Surrogate-model predictions for materials that may not exist (not first-principles results):

## In4MgSe7 in Pc, Se vacancy, in the growth that favours it most
ML-r2SCAN+rVV10 with HSE06 band edges results
remark: further charges may be stable
formation energy (EF = Eg/2): 0.95 eV

## monoclinic Cu₂HgGeTeS₃ in Cm, No. 8, point defect Co_{Cu}
an ML model of the study of a defect (r2SCAN, against HSE06's band edges) results
remark: further charges may be stable
mid-gap defect formation energy in the most favourable chemical-potential limit: 0.43 eV